{"formula": "hexagonal calcium lead oxide CaPbO3", "sg": "P6_3/mmc", "xc": "ML-r²SCAN+U", "basal-plane hole effective mass [m_e]": 2.69}
{"formula": "monoclinic lithium manganese bromide LiMnBr3", "sg": "C2/m", "xc": "ML-r²SCAN+U+rVV10", "Weiss temperature [K]": -18}
{"formula": "Fe9Pd2W", "sg": "P4/mmm", "xc": "ML-DFT-r2SCAN", "interband imaginary permittivity ε″ at 2 eV": 25.6}
{"formula": "Li2Dy3Ga9", "sg": "Immm", "xc": "ML-DFT-r2SCAN", "CIELAB lightness L*": 80.4}
{"formula": "triclinic As2MgMoO13Pt2", "sg": "P-1", "xc": "ML-DFT-r2SCAN", "predicted smallest direct gap including spin–orbit coupling (SOC) [eV]": 1.38}
{"formula": "SmBeAl2V2O9", "sg": "Pnma", "xc": "ML-r²SCAN+U", "E(next same-spin CB) − E(lowest CB) [eV]": 0.00}
{"formula": "Ca2InSnO6", "sg": "P21/c", "xc": "ML-DFT-r2SCAN", "resistivity × MFP, worst axis [×10⁻¹⁶ Ω m²]": 61}
{"formula": "tetragonal Mn-Ni-Al compound MnNi14Al", "sg": "P4/mmm", "xc": "ML-DFT-r2SCAN", "theoretical density [g cm⁻³]": 8.68}